{"formula": "Ag(111) bonded to C-ended Ti3AlC(111)", "xc": "ML-r2SCAN+rVV10", "remark": "this method failed a lab check", "work of interfacial separation per unit area [J m⁻²]": 2.44}
{"formula": "Os(0001) bonded to YSi(111)", "xc": "ML-r2SCAN+rVV10", "remark": "this method failed a lab check", "work of interfacial separation per unit area [J m⁻²]": 3.55}
{"formula": "Na(110) bonded to Bi2O3(−101)", "xc": "ML-r2SCAN+rVV10", "remark": "this method failed a lab check", "work of interfacial separation per unit area [J m⁻²]": 0.72}
{"formula": "Au(001) bonded to Hf-ended SrHfO3(101)", "xc": "ML-r2SCAN+rVV10", "remark": "this method failed a lab check", "work of interfacial separation per unit area [J m⁻²]": 1.16}
{"formula": "Ti(0001) bonded to TiSi(210)", "xc": "ML-r2SCAN+rVV10", "remark": "this method failed a lab check", "work of interfacial separation per unit area [J m⁻²]": 3.87}
{"formula": "Nb(110) bonded to corundum-type Ga2O3(11−20)", "xc": "ML-r2SCAN+rVV10", "remark": "this method failed a lab check", "work of interfacial separation per unit area [J m⁻²]": 3.14}
{"formula": "Pd(111) bonded to Ta2Si(101)", "xc": "ML-r2SCAN+rVV10", "remark": "this method failed a lab check", "work of interfacial separation per unit area [J m⁻²]": 4.88}
{"formula": "Pb(111) on TeO2(101) (paratellurite structure)", "xc": "ML-r2SCAN+rVV10", "remark": "this method failed a lab check", "work of interfacial separation per unit area [J m⁻²]": 0.38}
{"formula": "TiN(001) bonded to Mo-ended SrMoO3(001)", "xc": "ML-r2SCAN+rVV10", "remark": "this method failed a lab check", "work of interfacial separation per unit area [J m⁻²]": 2.29}
{"formula": "TiN(001) on Nb2O5(100) (B-type pentoxide structure)", "xc": "ML-r2SCAN+rVV10", "remark": "this method failed a lab check", "work of interfacial separation per unit area [J m⁻²]": 1.39}
{"formula": "Ru(0001) bonded to PtSi(011)", "xc": "ML-r2SCAN+rVV10", "remark": "this method failed a lab check", "work of interfacial separation per unit area [J m⁻²]": 3.66}
{"formula": "Mo(110) bonded to W2C(101)", "xc": "ML-r2SCAN+rVV10", "remark": "this method failed a lab check", "work of interfacial separation per unit area [J m⁻²]": 4.89}